# Predictions of a model fitted to DFT for real and hypothetical materials (not first-principles results)

film of rhombohedral Bi4Te3(10-14) on orthorhombic SrCO3(001); ML-r²SCAN+rVV10 with HSE06 band edges; hole barrier from Bi4Te3 into SrCO3 2.5 eV
Ba6Am2In4O15 in Cc; ML-r²SCAN; static k value 22
glassy Al25Si13.3La3.3O36.8N21.6; ML-r²SCAN (remark: a learned potential made the glass); per-atom formation energy -2.4 eV/atom
trigonal lithium lanthanum tantalum oxide (Li3LaTa4O12) in P3m1; ML-r²SCAN; resistivity ρ at 300 K 45 μΩ-cm